Predictions of a model fitted to DFT (not simulated directly)

With ML-r²SCAN+rVV10, we obtain for an Ir (111) contact to 1L-InSe a work per unit area to rigidly separate the interface of 0.91 J/m^2. Calculations on monolayer GeS on Rh(111) with ML-r²SCAN+rVV10 yield a work per unit area to rigidly separate the interface of 2.50 J/m^2. Calculations on monolayer ZrSe2 on Ir(111) with ML-r²SCAN+rVV10 yield a work per unit area to rigidly separate the interface of 1.40 J/m^2. Calculations on a NbN (100) contact to 1L-PdSe2 with ML-r²SCAN+rVV10 yield a work per unit area to rigidly separate the interface of 2.61 J/m^2. With ML-r²SCAN+rVV10, we obtain for an AuIn2 (111) contact to 1L-WS2 a work per unit area to rigidly separate the interface of 0.40 J/m^2. Calculations on a Cr (100) contact to 1L-SnS2 with ML-r²SCAN+rVV10 yield a work per unit area to rigidly separate the interface of 8.19 J/m^2. Calculations on monolayer HfSe2 on Ru(10-10) with ML-r²SCAN+rVV10 yield a work per unit area to rigidly separate the interface of 1.51 J/m^2. Calculations on an Al (110) contact to 1L-MoSSe (Se side down) with ML-r²SCAN+rVV10 yield a work per unit area to rigidly separate the interface of 0.60 J/m^2. With ML-r²SCAN+rVV10, we obtain for a VN (100) contact to 1L-GaS a work per unit area to rigidly separate the interface of 0.49 J/m^2. Calculations on a Hf (0001) contact to 1L-MoTe2 with ML-r²SCAN+rVV10 yield a work per unit area to rigidly separate the interface of 1.57 J/m^2. Calculations on a Ti (0001) contact to 1L-MoTe2 with ML-r²SCAN+rVV10 yield a work per unit area to rigidly separate the interface of 1.61 J/m^2. With ML-r²SCAN+rVV10, we obtain for a Sn (100) contact to 1L-GaTe a work per unit area to rigidly separate the interface of 0.32 J/m^2.